Estimates, from a fitted model

# ML-estimated Youngs modulus [gigapascals]; ML-estimated thermal conductivity [W/(m K)]
Co13Y126 52 1.15
V2SnSb 110 4.97
HfTi2.88Nb0.12 110 14.4
Ti0.7Nb0.3C 490 34.4
Ti3Al1.1C1.7O0.1 290 30.7
TmMg2Ni6WC4 190 13.2
Si0.1Al0.9 90 104
Ta6Ti9H6C13O9 270 11.6
Mn2SnC (P63/mmc) 140 12.6
Nb0.75Cr0.25C0.964 440 25.6
Ga3Rh4 210 16.7
In0.7Ga0.3N 180 31.4
EuIn 49 13.6
Pm0.9Li0.1 38 6.9
B4N 490 95
B4MoPd2 290 29.8